Estimated by a model fitted to DFT

estimated r2SCAN+rVV10 predicts that Pnma Ni2Ge(001) on P63/mmc TlInS2(0001) (remark: this method failed a lab check: work of separation) has an ideal work of separation of 1.2 J/m².
estimated r2SCAN+rVV10 predicts that Fd-3m PrMg2(110) on I-42m Cu2HgSiTe4(110) (remark: this method failed a lab check: work of separation) has an ideal work of separation of 2.18 J/m².
estimated r2SCAN+rVV10 predicts that TaB2 (0001)/NbGa3 (112) has an ideal work of separation of 4.3 J/m².
estimated r2SCAN+rVV10 gives YbIn (111)/Mg (0001) an ideal work of separation of 1.61 J/m².
estimated r2SCAN+rVV10 predicts that Fm-3m Ir2P(110) on Fm-3m Rh2P(110) has an ideal work of separation of 4.67 J/m².
estimated r2SCAN+rVV10 gives IrO2 (100)/Ni (110) an ideal work of separation of 3.09 J/m².
estimated r2SCAN+rVV10 predicts that BiO2 (11-1)/Ga3PO7 (11-20) has an ideal work of separation of 1.55 J/m².
estimated r2SCAN+rVV10 gives Zn (0001)/Ti-terminated 211 MAX-structured Ti2SC (0001) (remark: this method has passed no lab check, and failed one on pairs that react) an ideal work of separation of 3.33 J/m².
estimated r2SCAN+rVV10 predicts that P-3m1 Sb2Te(0001) on P63/mmc Tm(0001) has an ideal work of separation of 2.35 J/m².
estimated r2SCAN+rVV10 gives Pd4S (100)/Zr3Te (110) an ideal work of separation of 5.23 J/m².
estimated r2SCAN+rVV10 gives TiGa3 (112)/Pd7Se4 (010) an ideal work of separation of 2.63 J/m².
estimated r2SCAN+rVV10 gives LaNi2 (111)/Co2AlSi2 (11-20) an ideal work of separation of 2.42 J/m².
estimated r2SCAN+rVV10 predicts that NbIr3 (100)/AlInN2 (100) [wurtzite (11-20)] (remark: this method failed a lab check: work of separation) has an ideal work of separation of 4.34 J/m².
estimated r2SCAN+rVV10 predicts that Cu (110)/PtGe (001) has an ideal work of separation of 2.68 J/m².
estimated r2SCAN+rVV10 predicts that Nb3B4 (001)/TaAs (001) has an ideal work of separation of 4.27 J/m².
estimated r2SCAN+rVV10 predicts that P63/mmc Ru(10-11) on P6/mmm FeSn(0001) has an ideal work of separation of 4.78 J/m².